U$_7$La$_7$O$_{30}$ [R$\bar{3}$], absolute temperature 300 K / ML-r2SCAN+U / cutoff frequency for 90% of the phonon heat transport 159 cm^-1
Al10Fe12Co3CuIr5 [P4/mmm] / ML-DFT (r2SCAN) / volume scaling exponent of the magnetic moment 0.9
V$_3$NbK$_2$Br$_2$F$_{16}$ [Fmmm] / ML-r2SCAN+U / lattice vibrational free energy at 50 K 48 meV/atom
Al4SnO7 [Pmn21], Mg on Sn's site / ML-DD-RSH-CAM (remark: further charges may be stable) / (-/0) CTL below the CBM 0.5 eV
AlTc$_2$Ti$_3$ [P$\bar{3}$m1] / ML-DFT (r2SCAN) / interband contribution to ε$_2$ at 0.5 eV 56
Cs4Ga4As4WO21 [C2] / ML-DFT (r2SCAN) / lattice vibrational free energy at 600 K -75 meV/atom
Zn$_3$CdS$_4$ [P$\bar{4}$3m], absolute temperature 300 K / ML-DFT (r2SCAN) / κ$_{lat}$ 15 W m⁻¹ K⁻¹
ReCs$_2$Br$_2$Cl$_4$ [I4/mmm] / ML-r2SCAN+rVV10 shifted to the HSE06 gap / index of refraction n for 589 nm light 2.0
Rh$_2$Mg$_3$Si [Fd$\bar{3}$m] / ML-DFT (r2SCAN) / −Re(ε)/Im(ε) at a wavelength of 633 nm 0.1
U$_2$Cs$_3$Cl$_9$ [P6$_3$/mmc] / ML-r2SCAN+rVV10 / effective mass of holes in the a–b plane 15 m₀
NpRaBaN$_3$ [Immm], absolute temperature 300 K / ML-DFT (r2SCAN) / percentage contribution of four-phonon processes to the scattering of heat-carrying phonons 12
Bi$_5$Lu$_5$Sr$_4$Ba$_6$O$_{30}$ [P2$_1$/c] / ML-DFT (r2SCAN) / position of the strongest infrared absorption band 372 cm^-1